Machine-learning estimates, not calculations

Within ML-HSE06, interstitially diffusing As [0] in 4H-SiC is found to have a hopping barrier for long-range diffusion of 1.71 eV.
Within ML-predicted HSE06, As hopping via vacancies in Y2O3 (Ia-3) (bixbyite, on O's site, paired with a vacancy of O, charge +1) is found to have a migration barrier of 1.98 eV.
Pd atom at an interstitial site [+2] in HfO2 (polar orthorhombic) was studied in surrogate r2SCAN, where its migration barrier equals 2.23 eV.
Vacancy-mediated Ta diffusion in Ge (Fd-3m) (diamond-cubic, on Ge's site, paired with a vacancy of Ge, charge +2) was studied in ML-estimated r2SCAN, where its migration barrier equals 1.5 eV.
Within surrogate r2SCAN, Co on interstitial sites [-1] in SiGe, ordered as zinc blende (the real alloy is random) is found to have a migration barrier of 0.54 eV.
Within estimated HSE06, the N_O–V_O complex carrying total charge -1 in In2O3 (bixbyite) is found to have a migration barrier of 2.72 eV.
Within estimated r2SCAN, the interstitial Au atom in the +2 charge state in HfSiO4 (zircon-type) is found to have a kinetic barrier to long-range diffusion of 0.51 eV.
Within estimated r2SCAN, Mg in interstitial configuration carrying total charge +2 in ZrO2 (tetragonal) is found to have a migration barrier of 2.09 eV.
The +2 state of Zr(i) in La2O3 (P-3m1) (hexagonal) was studied in ML-r2SCAN, where its migration enthalpy equals 1.73 eV.
Interstitial Br atoms in the -1 charge state in CaF2 (fluorite-type) was studied in surrogate r2SCAN, where its activation energy for migration equals 0.73 eV.
Sr_Ga with a neighbouring V_Ga [-4] in zinc-blende GaAs was studied in ML-predicted r2SCAN, where its migration enthalpy equals 2.38 eV.
Within surrogate HSE06, interstitial As in the +3 charge state in SiO2 (P3221) (α-quartz) is found to have a migration barrier of 0.61 eV.
Within ML-predicted HSE06, interstitial Nb atoms in the 0 charge state in MgO (Fm-3m) (rock-salt) is found to have a migration enthalpy of 0.99 eV.
The interstitial Nb atom [+2] in Cu2O (cuprite) was studied in ML-estimated r2SCAN, where its kinetic barrier to long-range diffusion equals 0.75 eV.
Within estimated HSE06, Mn migration by the interstitial mechanism in Sc2O3 (Ia-3) (bixbyite, charge +1) is found to have a hopping barrier for long-range diffusion of 0.96 eV.
Within ML-estimated r2SCAN, the +2 state of Mn(i) in YOF (rhombohedral) is found to have a long-range migration barrier of 2.07 eV.
Within ML-r2SCAN, vacancy-assisted S on Cu sites (with V_Cu) in Cu (Fm-3m) (fcc) is found to have a migration enthalpy of 0.77 eV.
Within estimated r2SCAN, P(Pt) diffusing via V(Pt) in Pt (Fm-3m) (fcc) is found to have a migration enthalpy of 0.69 eV.
Within ML-HSE06, the interstitial Br atom, q = +1 in BeO (wurtzite) is found to have a long-range migration barrier of 1.87 eV.
Within surrogate r2SCAN, the Fe_Ni–V_Ni complex in Ni (fcc) is found to have a long-range migration barrier of 1.22 eV.
Within ML-predicted r2SCAN, migration of interstitial Co in LaAlO3 (R-3c) (rhombohedral, charge +2) is found to have an activation energy for migration of 2.41 eV.
Diffusing Ar interstitials in charge state 0 in CdTe (zinc-blende) was studied in ML-r2SCAN, where its migration enthalpy equals 0.77 eV.
Within ML-predicted r2SCAN, the W_Ga-V_Ga pair, q = -1 in zinc-blende GaSb is found to have a diffusion barrier of 1.78 eV.
Within ML-r2SCAN, C_Ta + V_Ta complex in WC-type TaN is found to have an activation energy for migration of 3.76 eV.